Values estimated by a neural network (not simulated directly)

Within ML-r²SCAN+U, Mn₃In₃SnSbO₁₂ in C2/c (remark: without LO-TO splitting) is found to have a highest zone-center phonon of 689 cm-1.
CaNdCu₇P₄ in P4/mmm was studied in ML-r²SCAN, where its plasma frequency equals 3.0 eV.
RbGaH₂AsO₄F₃ in C2/c was studied in ML-r²SCAN, where its mean lattice thermal conductivity with one isotope of each element at 300 K by the Boltzmann equation in r2SCAN equals 1.1 W/(m K).
Within ML-r²SCAN+rVV10, amorphous In₁₈.₈Sn₁₂.₉Si₃.₃Al₁.₈O₆₃.₂ (remark: a learned potential made the glass) is found to have a Young's modulus of 111 GPa.
La₂GdPuHfO₉ in Pnma (carriers: electrons) was studied in ML-HSE06 with spin-orbit coupling where it matters, over all directions, where its electron effective mass equals 7 m_e.
Within ML-r²SCAN, amorphous Si₂₄.₈Ta₆.₂Ti₃.₄O₅₂.₄N₁₃.₁ (remark: a learned potential made the glass) is found to have a formation energy of -2.5 eV/atom.
Within ML-r²SCAN+rVV10, carbon (0001) (P6₃/mmc) grown on zirconium triselenide (001) (P2₁/m) (remark: this method failed a lab check) is found to have a work of separation of 0.3 J/m².
Within ML-r²SCAN+rVV10, KSe in R3m is found to have a formation energy of -1.1 eV/atom.
WRh₃ on an indium phosphide (001) substrate was studied in ML-r²SCAN, where its interface energy equals 0.2 J/m².
Mn and Si on each other's sites in YMn2Si2 in I4/mmm (charge: 0) was studied in ML-r²SCAN, where its energy to exchange two nearby atoms equals 2.6 eV.
Within ML-r²SCAN, YCuZnAs2 in P3m1 is found to have a static dielectric constant of 27.
The (022̄1) surface plane of Ge₄As₂Se₇ in R3̄m was studied in ML-r²SCAN+D4, where its ionization potential equals 4.8 eV.
a tin (101) contact to ML MoSSe (Se side down) was studied in ML-r²SCAN+rVV10, where its unrelaxed work of separation equals 0.4 J/m².
the InₓGa₁₋ₓAs (x = 0.875)–In₀.₁₂₅Al₀.₃₇₅Ga₀.₅Sb heterointerface, strained to GaAs₀.₂₅Sb₀.₇₅ (001) was studied in ML-HSE06+SOC (remark: this method failed a lab check), where its electron barrier from the first layer into the second equals 1.2 eV.
Within ML-r²SCAN, Cs2GaAg2I5 in Cmc21 is found to have a hole mass of 1.0 m_e.
Within ML-r²SCAN+rVV10 with HSE06 band edges, a Ge-site vacancy (VGe) in GeSe in Pnma (under the most favorable growth conditions for the defect) (remark: further charges may be stable) is found to have a formation energy with Fermi level in mid gap of 0.5 eV.
Within ML-r²SCAN with HSE06 band edges, F on S's site in Sr4Ta2S9 in P63/m (in the growth that favours it most) (remark: further charges may be stable) is found to have a formation energy with Fermi level in mid gap of 0.6 eV.
the InₓAl₁₋ₓP (x = 0.5)–In₀.₆₂₅Al₀.₃₁₂₅Ga₀.₀₆₂₅As₀.₁₈₇₅P₀.₈₁₂₅ heterointerface, strained to GaAs (001) was studied in ML-HSE06+SOC (remark: this method failed a lab check), where its electron barrier from the first layer into the second equals 0.1 eV.
Within ML-r²SCAN, LaZnB5O10 in P21/c is found to have an electronic permittivity of 3.2.
amorphous zirconia with a crystalline ZnN metal gate, with 7 interfacial O atoms per nm² was studied in ML-r²SCAN (remark: a learned potential made the glass), where its unrelaxed work of separation equals 3.2 J/m².
A H-site vacancy (VH) in C₄H₄Li₂O₆ in P2₁/c (under the most favorable growth conditions for the defect) was studied in ML-r²SCAN with HSE06 band edges (remark: further charges may be stable), where its formation energy with Fermi level in mid gap equals 1.5 eV.
The (112̄0) surface plane of As₂Se₂S in R3̄m was studied in ML-r²SCAN+rVV10, where its surface energy equals 0.4 J/m2.
The (113) surface plane of MoNi₁₂Zn₃ in P4/mmm was studied in ML-r²SCAN, where its surface energy equals 2.2 J/m2.
Within ML-HSEsol, ZnAlSbTe in Pmn21 is found to have a static dielectric constant of 11.